Learned estimates of DFT results

Er3Mg8Ti9Nb6Zn2 (space group P-42m) was studied in ML-r2SCAN, where its bulk modulus equals 81 GPa.

Within ML-r²SCAN+rVV10, GaSb₄Se₈ (space group R-3m, rhombohedral) is found to have a bulk modulus of 35.0 GPa.

MgZr3Al6Te2 (space group P4/mbm) was studied in ML-r2SCAN, where its bulk modulus equals 81 GPa.

Within ML-r²SCAN+U, La₂CaHfO₆ (space group P2₁/c, monoclinic) is found to have a bulk modulus of 140 GPa.

Within ML-r2SCAN, Sr₇Sc₇Ir₄RhAu₁₄ (space group Fm-3m, cubic) is found to have a bulk modulus of 88 GPa.

Ce₂NiGe₃ (space group P6/mmm, hexagonal) was studied in ML-r2SCAN, where its bulk modulus equals 85 GPa.

Within ML-r2SCAN, Y₂Fe₆Zn (space group P-3m1, trigonal) is found to have a bulk modulus of 103 GPa.

Mg₂IrO₄ (space group Pbam, orthorhombic) was studied in ML-r2SCAN, where its bulk modulus equals 166 GPa.

Within ML-r2SCAN, Y3CaAl3 (space group P4/nmm) is found to have a bulk modulus of 52 GPa.

Ca₂Pt₃O₈ (space group P6₃mc, hexagonal) was studied in ML-r²SCAN+U, where its bulk modulus equals 114 GPa.

Within ML-r2SCAN, YTaNi₂P₂ (space group P6₃/mmc, hexagonal) is found to have a bulk modulus of 174 GPa.

ordered Mg₀.₆Zn₀.₄Al₂Se₄ (space group Fd-3m, cubic) was studied in ML-r²SCAN+rVV10, where its bulk modulus equals 73 GPa.